None of the values below was calculated or measured; each is a machine-learned estimate of what the named method would yield. Some random noise has been added.

With exchange and correlation described by ML-estimated r2SCAN, the segregation energy for Co at an interstitial site at the boundary between Si(001) and a film of Yb (remark: an idealized interface) is -1.3 eV.
The ML-estimated r2SCAN result for the interface segregation energy (referenced to the dopant inside the semiconductor, negative if the best interface site attracts it) of interstitial O at the Ge(111) face beneath a layer of Zr2Rh (relaxed from COD 1524522) (remark: an idealized interface) is -2.38 eV.
The short answer is that the ML-estimated r2SCAN interface segregation energy (lowest-energy interface site minus semiconductor bulk site) for the amorphous PrYO3/Ge(001) interface with a single Co interstitial (remark: an idealized interface; a learned potential made the glass) is about -0.2 eV.
ML-estimated r2SCAN | an interstitial Hf atom at the boundary between Ge(110) and a film of Yb (remark: an idealized interface) | solute segregation energy (energy with the dopant at its preferred interface site less that with it in the semiconductor) | -3.03 eV
Evaluating the energy of segregation (dopant at the optimal interface site minus dopant in the semiconductor) for an interface between Mo3Ge (A15) and Si(111) containing substitutional Al (remark: an idealized interface) with ML-estimated r2SCAN gives -1.1 eV.
The ML-estimated r2SCAN value of the minimum segregation energy (interface minus semiconductor interior, at the most favourable site) for the Hf5Ge3/Si(111) interface with Mg on the Si sublattice (remark: an idealized interface) is about -3.2 eV.
ML-estimated r2SCAN | the Mg_Si substitutional defect at the interface between Ta2Si and Si(001) (remark: an idealized interface) | dopant segregation energy (positive if the dopant prefers the semiconductor interior to every interface site) | about -2.5 eV
What does ML-estimated r2SCAN give for the segregation energy per dopant atom of the As-on-Ge substitution at the plane of contact between ErSi and Ge(001) (remark: an idealized interface)? -1.2 eV.
For Ga on the Si sublattice placed at the ScGe-on-SiGe(001) interface (remark: an idealized interface), the segregation energy (dopant energy at the best interface site minus that inside the semiconductor) at the ML-estimated r2SCAN level of theory is -0.8 eV.
The segregation energy obtained with ML-estimated r2SCAN for the P_Si substitutional defect where Ga meets Si(001) (remark: an idealized interface) is about -1.10 eV.
If you need the segregation energy (negative when the best interface site is more stable than a site inside the semiconductor) for an interstitial W atom at the interface of SiGe(001) with an overlayer of Ca (remark: an idealized interface), ML-estimated r2SCAN gives about -0.8 eV.
Entry for an extra Ru atom between lattice sites at the boundary between SiGe(110) and a film of Mn5Ge3 (remark: an idealized interface): ML-estimated r2SCAN interfacial segregation energy = -2.69 eV.
